A fitted model's guesses for real and hypothetical materials

[ML-RPBE] HfAuIn2 [Fm-3m], (110) surface: RPBE adsorption energy of N = -1.2 eV